Machine-learning estimates for materials that may not exist (not simulated directly):

| Compound | Theory | Remark | Result |
|---|---|---|---|
| amorphous TiO2 on InGaSb2 | ML-r²SCAN with hybrid band edges | a learned potential made the glass; this method failed a lab check | conduction band offset (CBO, the insulator minus the semiconductor) 1.38 eV |
| a-Si0.59B0.41O0.63N0.77 | ML-r²SCAN+rVV10 | a learned potential made the glass | Young's modulus 129 GPa |